Surrogate-model predictions

Compound  Space group  Case  Method  Association energy for Li_B(-2) + v_N(+1) → Li_B–v_N(-1) [eV]
BN  F-43m  Li_B-V_N complex  ML-HSE06  3.58